P4₂/nmc ZrO₂(100) covered by P3₂21 CaIr₂P₂(0001) by ML-r²SCAN+rVV10 (remark: this method failed a lab check) -> W_sep 1.60 J m⁻²
R3̄m SrZrN₂(101̄4) covered by P4/nmm SrHCl(001) by ML-r²SCAN+rVV10 (remark: this method failed a lab check) -> W_sep 0.36 J m⁻²
I4/mmm Ba₂ZnN₂(001) covered by P4/nmm WO₃(001) by ML-r²SCAN+rVV10 (remark: this method failed a lab check) -> W_sep 1.22 J m⁻²
F4̄3m ZnSe(110) covered by Pnma YF₃(010) by ML-r²SCAN+rVV10 (remark: this method failed a lab check) -> W_sep 0.32 J m⁻²
C2/m AlWO₄(201̄) covered by Ibam Ba₂ZnSb₂(110) by ML-r²SCAN+rVV10 (remark: this method failed a lab check) -> W_sep 0.85 J m⁻²
I4/mmm BaO2(001) on Pa-3 PtP2(110), fit 2 by ML-r²SCAN+rVV10 (remark: this method failed a lab check) -> W_sep 0.84 J m⁻²
P-3m1 Er2O2Se(01-11) on Imma SiB3(100), fit 4 by ML-r²SCAN+rVV10 (remark: this method failed a lab check) -> W_sep 1.56 J m⁻²
R3̄m B₆P(101̄1) covered by Ccce AuSn₄(010) by ML-r²SCAN+rVV10 (remark: this method failed a lab check) -> W_sep 2.01 J m⁻²
R3m MoS₂(0001) covered by I4₁/amd ZrSiO₄(100) by ML-r²SCAN+rVV10 (remark: this method failed a lab check) -> W_sep 0.34 J m⁻²
Fm-3m BaS(100) on R-3m Ca2AsI(0001) by ML-r²SCAN+rVV10 (remark: this method failed a lab check) -> W_sep 0.20 J m⁻²
Im3̄m W(100) covered by P2₁/m TiS₃(001), fit 3 by ML-r²SCAN+rVV10 (remark: this method failed a lab check) -> W_sep 3.54 J m⁻²
P3̄m1 La₂O₂Se(0001) covered by Pnnm FeSe₂(101) by ML-r²SCAN+rVV10 (remark: this method failed a lab check) -> W_sep 0.65 J m⁻²
P6₃/mmc Pr(0001) covered by C2 Ni₅Ge₃(001) by ML-r²SCAN+rVV10 (remark: this method failed a lab check) -> W_sep 3.43 J m⁻²
Pn3̄m Ag₂O(110) covered by P3̄m1 SnS₂(0001) by ML-r²SCAN+rVV10 (remark: this method failed a lab check) -> W_sep 0.64 J m⁻²
I4/mmm Hf₃Te₂(001) covered by Pnma IrGe(011) by ML-r²SCAN+rVV10 (remark: this method failed a lab check) -> W_sep 0.62 J m⁻²
Fd3̄m LiZn(100) covered by Pnma Ni₂Si(101) by ML-r²SCAN+rVV10 (remark: this method failed a lab check) -> W_sep 2.63 J m⁻²